Surrogate-model predictions

surrogate r²SCAN run on HfO₄Si (space group I4₁/amd), V_O-mediated N_O diffusion, zircon-type, q=+3 finished: migration barrier = 2.22 eV
estimated HSE06 run on HfO₂ (space group Pca2₁), Agᵢ migration, polar orthorhombic, q=-1 finished: migration barrier = 1.21 eV
ML-predicted HSE06 run on wurtzite AlN, Sn-Mn pair (Sn_Al–Mnᵢ) (remark: shallow levels aren't counted) finished: (+/0) level relative to the valence band maximum = 4.12 eV
estimated HSE06 run on HfO₄Zr (space group Pc), Lu-Ti pair (Lu_Hf–Ti_Zr), compositionally ordered alloy (remark: shallow levels aren't counted) finished: (+/0) level relative to the valence band maximum = 0.6 eV
surrogate HSE06 run on α-quartz O₂Si, Cu-O pair (Cuᵢ–Oᵢ) (remark: shallow levels aren't counted) finished: (0/−) level relative to the valence band maximum = 3.94 eV
ML-predicted HSE06 run on B4 OZn, In-Mg pair (In_Zn–Mg_Zn) finished: binding energy E_b (positive means attraction) for neutral pair from neutral constituents = -0.01 eV
ML-estimated HSE06 run on alpha-Al₂O₃, Re-Se pair (Re_Al–Se_O) (remark: shallow levels aren't counted) finished: (5+/4+) level relative to the valence band maximum = 0.1 eV
ML-estimated HSE06 run on zinc-blende GaAs (space group F-43m), As on Ga's site next to Zr on Ga's site (remark: shallow levels aren't counted) finished: (2+/+) level relative to the valence band maximum = 0.43 eV
estimated HSE06 run on hexagonal GeO₂, Mo-Zr pair (Mo_Ge–Zr_Ge) finished: binding energy E_b (positive means attraction) for Mo_Ge²⁺ + Zr_Ge⁰ -> (Mo_Ge-Zr_Ge)²⁺ = 0.3 eV
ML-predicted HSE06 run on diamond cubic Si (space group Fd3̄m), Au-Ni pair (Au_Si–Ni_Si) finished: binding energy E_b (positive means attraction) for neutral pair from neutral constituents = 1.51 eV
ML-estimated HSE06 run on CSi (space group P6₃mc), interstitial vanadium diffusion, 4H, q=+3 finished: migration barrier = 2.68 eV
surrogate HSE06 run on cubic O₃Y₂, Cl-Ga pair (Cl_O–Ga_Y) (remark: shallow levels aren't counted) finished: (2−/3−) level's depth below the conduction band minimum = 0.09 eV
ML-estimated r²SCAN run on GaInO₄Zn (space group P2/m), Reᵢ migration, ordered crystalline, q=+3 finished: migration barrier = 1.48 eV
ML-estimated HSE06 run on wurtzite GaN (space group P6₃mc), C-Sb pair (C_Ga–Sb_Ga) finished: binding energy E_b (positive means attraction) for C_Ga⁺ + Sb_Ga²⁺ + e⁻ -> (C_Ga-Sb_Ga)²⁺ = 0.64 eV
ML-estimated HSE06 run on zinc-blende GeSi (space group F4̄3m), As-S pair (As_Si–S_Si), compositionally ordered alloy finished: binding energy E_b (positive means attraction) for As_Si⁺ + S_Si⁰ + e⁻ -> (As_Si-S_Si)⁰ = 0.31 eV
ML-estimated HSE06 run on zinc-blende TeZn, Si-H pair (Si_Te–Hᵢ) (remark: shallow levels aren't counted) finished: (−/3−) level relative to the valence band maximum = 2.16 eV
ML-HSE06 run on C-type O₃Sc₂, F-Nb pair (F_O–Nb_Sc) finished: binding energy E_b (positive means attraction) for neutral pair from neutral constituents = 0.44 eV
surrogate HSE06 run on tetragonal SrTiO3 (space group I4/mcm), B on Sr's site next to Hf on Ti's site (remark: shallow levels aren't counted) finished: (+/−) level relative to the valence band maximum = 3.16 eV
ML-predicted r²SCAN run on C (space group Fd-3m), Mn–vacancy pair moving on the C sublattice, diamond-cubic, +2 charge state finished: migration barrier = 8.45 eV
ML-predicted HSE06 run on cassiterite (O₂Sn), In-Se pair (In_Sn–Se_O) (remark: shallow levels aren't counted) finished: (3+/+) level relative to the valence band maximum = 1.06 eV
ML-predicted HSE06 run on monoclinic Ga₂O₃, Mg-Na pair (Mg_Ga–Na_Ga) finished: binding energy E_b (positive means attraction) for Mg_Ga⁻ + Na_Ga⁰ -> (Mg_Ga-Na_Ga)⁻ = 0.36 eV
estimated HSE06 run on cubic AsB, K-F pair (K_B–Fᵢ) finished: binding energy E_b (positive means attraction) for K_B⁰ + Fᵢ⁺ -> (K_B-Fᵢ)⁺ = 1.36 eV
surrogate HSE06 run on sphalerite (ZnS), substitutional potassium on the zinc site complexed with nitrogen at an interstitial site finished: binding energy E_b (positive means attraction) for Fermi energy at mid-gap = 0.12 eV
ML-estimated HSE06 run on anatase O₂Ti (space group I4₁/amd), Si-Si pair (Si_Ti–Si_Ti) finished: binding energy E_b (positive means attraction) for Si_Ti⁰ + Si_Ti⁺ -> (Si_Ti-Si_Ti)⁺ = 0.39 eV